Surrogate-model predictions

| Compound | Space group | Case | Method | Remark | Result |
|---|---|---|---|---|---|
| polar orthorhombic hafnia | Pca21 | v(O)-Nb(Hf) complex | ML-estimated DFT-HSE06 | shallow levels aren't counted | trap level Et − Ev (3-/4-) 5.62 eV |
| alpha-aluminum oxide | - | La(Al)-As(Al) complex | estimated DFT-HSE06 | shallow levels aren't counted | trap level Et − Ev (0/2-) 5.92 eV |
| beta-Ga2O3 | C2/m | Mg on Ga's site next to Re on Ga's site | ML-predicted DFT-HSE06 | shallow levels aren't counted | trap level Et − Ev (3+/2+) 1.2 eV |